Estimates, from a fitted model

# ML-estimated volume per atom [Å³]; ML-estimated thermal conductivity [W/(m K)]; ML-estimated θ_D [kelvin]
SrLaCu$_6$S$_{10}$ is 18.82 0.87 301
RePd$_3$ (Pm$\bar{3}$m) is 14.45 46.3 347
SbH9C9Br3S2 is 14.66 1.70 183
FeC$_2$Cl$_4$O$_3$ is 18.52 2.23 243
Y$_4$SnTe$_2$SeO$_8$ is 16.71 1.54 334
Pd$_5$FSn is 15.03 29.4 259
NaZr$_6$Br$_{13}$ is 27.3 1.23 181
Ba7Sb4Cl2O15 is 18.82 1.48 291
Li$_4$BC$_5$N$_2$O$_3$F$_3$ is 11.87 2.07 364
V$_{0.96}$B$_{0.04}$Zn$_3$ is 14.18 38.8 400
BiPtSe$_2$Br is 25.3 1.07 153
K5V3H28O22 is 9.94 1.21 368
Rb$_2$SnF$_6$ is 16.94 2.34 218
NiAg$_2$Ge is 14.98 29.5 244
BaNd$_2$MnO$_5$ (Pnma) is 15.26 1.94 349
BaSrSeF is 27.1 8.7 232